Learned estimates of DFT results for real and hypothetical materials (not simulated directly):

VNi₂Ge₁₀Mo₃ (P4mm, no. 99) was studied in ML-r²SCAN, where its reflectance (650 nm) equals 55.2 %.
Within ML-HSE, C₁₆H₂₀S₂ (C222₁, no. 20) is found to have an estimated least direct gap with spin-orbit coupling of 4.22 eV.
Within ML-r²SCAN, RbMgSiTe₃ (P1̄, no. 2) is found to have a r2SCAN gap without the coupling of 2.14 eV.
YMgTiAlO7 (P4/mmm) was studied in ML-r2SCAN+U, where its net magnetic moment equals 0.044 μB per atom.
Within ML-r2SCAN+SOC, Ca₃GaAs₃ (Pnna, no. 52) is found to have a valence spin splitting of 0.00 meV.
Within ML-r²SCAN, ScIr2Si2 (P4/nmm) is found to have a rms Fermi velocity of 4.61 ×10⁵ m/s.
Y2RhAl6Ti4 (R-3m) was studied in ML-r²SCAN, where its lowest plasmon equals 15.4 eV.
Within ML-r²SCAN, Hf₄CoGa₃ (Pmm2, no. 25) is found to have a cohesive energy with spin-orbit coupling of 5.14 eV/atom.
CsRb₃H₄ (Cmmm, no. 65) was studied in ML-r2SCAN+SOC, where its conduction spin splitting coefficient α equals 0.0000 eV Å.
Y₅Cu₄Al (P4/mmm, no. 123) was studied in ML-r²SCAN, where its permittivity at 633 nm (ε1) equals -2.0.
Fe₆Pt₂In (Immm, no. 71) was studied in ML-r²SCAN, where its resistivity times mean free path equals 13.1 ×10⁻¹⁶ Ω m².
Within ML-r2SCAN shifted to the HSE06 gap+SOC, MgBe₂N₂ (P6₃/mmc, no. 194) is found to have a refractive index at 589 nm (across c) of 2.10.
The (130) surface plane of Cs₂Na₃ScO₄ (Ibam, no. 72) (from the bulk band edges) was studied in ML-r²SCAN, where its electron affinity equals -0.73 eV.
Rb2AlH4F (P4/mmm) was studied in ML-r²SCAN, where its total infrared intensity equals 8685 km/mol.
Gd₁₄WMo (P4/mmm, no. 123) was studied in ML-r²SCAN, where its cohesive energy with spin-orbit coupling equals 4.06 eV/atom.
Within ML-r²SCAN, HfMg₂Bi₄As₂O₁₅ (P3̄m1, no. 164) is found to have a density of 8.37 g/cm³.
Within ML-r2SCAN+rVV10, Cs₃AsS₃ (P2₁3, no. 198) is found to have an estimated least direct gap of 2.91 eV.
InSn3As2Pt (Amm2) was studied in ML-r²SCAN, where its reflectance (450 nm) equals 58.8 %.
Ta₂Bi (P4/nmm, no. 129) was studied in ML-r²SCAN, where its width of hyperbolic range equals 0.000 eV.
An interstitial potassium atom (Kᵢ) in TeO₂ (P2₁2₁2₁, no. 19) was studied in ML-r2SCAN, against HSE06's band edges, where its defect's deepest level, from the nearer band edge equals 1.08 eV.
TeH₁₀RuN₁₁F₄ (Cc, no. 9) was studied in ML-r²SCAN, where its r2SCAN gap without the coupling equals 1.26 eV.
CaV8O6F20 (P21) was studied in ML-r2SCAN+U, where its estimated least direct gap equals 0.97 eV.
AgTaF₆ (C2/m, no. 12) was studied in ML-HSE, where its reflectance below the gap equals 0.0377.
Au₅Al₂Te₇ (C2, no. 5) was studied in ML-r2SCAN+rVV10, where its rms Fermi velocity equals 3.58 ×10⁵ m/s.
SrRhGa₅ (P4/mmm, no. 123) was studied in ML-r²SCAN, where its reflectance (450 nm) equals 60.6 %.
Within ML-r²SCAN, Sm₂GeB₂O₈ (Pbcn, no. 60) (at a temperature of 300 K) is found to have a frequency below which heat is carried (90%) of 201 cm-1.
Y₂(TiN₂)₃ (C2/m, no. 12) was studied in ML-r²SCAN, where its total infrared intensity equals 31743 km/mol.
CsY₂Sc₃GeTe₁₁ (P4/mmm, no. 123) was studied in ML-r2SCAN+rVV10, where its mean sound speed equals 1.96 km/s.
Na₃MnH₅ (I4/mcm, no. 140) was studied in ML-r2SCAN and HSE06, where its refractive index equals 1.75.
SrMgGe₂Ga₂ (P3̄m1, no. 164) was studied in ML-r²SCAN, where its interband ε2 (1.5 eV) equals 22.5.
Within ML-r2SCAN+rVV10, Sr₈P₅H (I4̄, no. 82) is found to have a hole mass (in the ab plane) of 1.24 m_e.
Within ML-r2SCAN+rVV10, TmAgSn (F4̄3m, no. 216) is found to have a Young's modulus of 112 GPa.